Task: estimate the ML-r²SCAN result for the (2-1-13) AlBaLaO6Ti surface (R3).
Answer: ionization energy 6.00 eV

Task: estimate the ML-HSE06 with spin–orbit coupling result for the AlxGa1−xAs (x = 0.0625)–Zn0.75Mg0.25O0.9375Te0.0625 heterointerface on a (001) Zn0.75Cd0.25Se substrate (remark: this method failed a lab check).
Answer: electron barrier from the first layer into the second 0.01 eV

Q: What does ML-r²SCAN and r²SCAN+rVV10 give for NpPu2Rb3Te6 (C2/m)?
A: The static permittivity is 12.1.

Q: What does ML-r²SCAN give for CuBSeTe (Cc)?
A: The electronic permittivity by r2SCAN is 10.2.

Task: estimate the ML-HSE06 with spin–orbit coupling result for the In0.1875Ga0.8125As0.5625P0.4375–aluminum arsenide heterointerface on a (001) InP substrate (remark: this method failed a lab check).
Answer: hole barrier from the first layer into the second 0.42 eV

Q: What does ML-r²SCAN+rVV10 give for Ba4S3Te (Cmmm) (remark: without LO-TO splitting)?
A: The top optical phonon is 206 cm-1.

Q: What does ML-r²SCAN+rVV10 give for the (001) Al5Pa surface (I-4)?
A: The surface energy is 1.34 J/m2.

Task: estimate the ML-r²SCAN+rVV10 result for Cu3LuS3 (R-3).
Answer: mean lattice thermal conductivity with one isotope of each element at 300 K by the Boltzmann equation in r2SCAN 1.32 W/(m K)

Q: What does ML-HSE06 give for the Li vacancy in K2Li14Pb3S14 (Immm) (remark: further charges may be stable)?
A: The transition level above valence band (+1/0) is 0.60 eV.

Q: What does ML-r²SCAN+rVV10 give for the sodium lutetium sulfide (10-11) [R-3m]/copper zinc silicon sulfide (010) [Pmn2_1] interface (remark: this method failed a lab check)?
A: The work of separation is 0.49 J/m².

Task: estimate the ML-r²SCAN result for the (311) surface of Na2Sc2ZrS6 (C2/m) (from the bulk band edges).
Answer: ionization energy 5.75 eV

Q: What does ML-HSE06 with spin–orbit coupling give for Cd0.125Mg0.875S/AlP0.3125Sb0.6875 on InP(001) (remark: this method failed a lab check)?
A: The hole barrier from the first layer into the second is -2.28 eV.

Task: estimate the ML-r²SCAN+rVV10 result for the (102) Al4As2GeS surface (I-42m).
Answer: ionization energy 5.36 eV

Q: What does ML-r²SCAN give for Ti2Nb6V2As2S11 (Cm)?
A: The estimated band gap is 0.00 eV.

Q: What does ML-r²SCAN give for B4Ir3Ti (P6_3/m)?
A: The estimated band gap is 0.00 eV.

Task: estimate the ML-r²SCAN result for the (31-1) Cr2Ti3U2 surface (C2/m).
Answer: work function 3.70 eV

Task: estimate the ML-r²SCAN and r²SCAN+rVV10 result for K11NpS15Ta3 (Cm).
Answer: static permittivity 6.8

Task: estimate the ML-r²SCAN result for a-SiO2/(V,Y)Ox/a-HfO2 (interlayer with V:Y = 50:50 and 3.6×10¹⁴ cations cm⁻²) (remark: a learned potential made the glass; this method failed a lab check; the HfO2 is largely crystalline).
Answer: threshold shift -0.237 V

Task: estimate the ML-r²SCAN result for a-Al-Si-O-N (cation ratio Al:Si = 63:37, N/(N+O) = 0.34) (remark: a learned potential made the glass).
Answer: formation energy -2.34 eV/atom

Q: What does ML-r²SCAN+rVV10 give for Ca3Cd3O12Si2Ti (Cc)?
A: The mean electron mass is 0.52 m_e.

Task: estimate the ML-r²SCAN result for Ge4O16TiZr3 (P2_1/c).
Answer: bulk modulus 201 GPa

Q: What does ML-HSE06+D3 give for the neutral S vacancy in Ag3S4Sb (Pmn2_1) (in the sulfur-rich limit)?
A: The defect formation energy is 0.71 eV.

Task: estimate the ML-r²SCAN+U result for As2BaO8V (C2/m) (remark: without LO-TO splitting).
Answer: top optical phonon 954 cm-1

Q: What does ML-r²SCAN give for rubidium bromide (P6_3mc) (remark: without LO-TO splitting)?
A: The top optical phonon is 118 cm-1.